Estimates for ideal, clean interfaces

crystal, theory, work of separation [J/m^2]
Im-3m V(100) on Pnma FeB(110), ML-r2SCAN+rVV10, 5.06
Rh2P(111)/Sr(10-11), ML-r2SCAN+rVV10, 2.14